ML estimates for real and hypothetical materials.

When AgGaO₂ (silver gallate) (space group I4̄2d) is calculated with ML-r²SCAN shifted to the HSE06 gap, the birefringence (λ = 589 nm) is 0.062.